formula & symmetry & theory & predicted electronic band gap [eV] \\
\hline
MgIn2GeS6 & #33 & ML-r2SCAN+rVV10 & 2.29 \\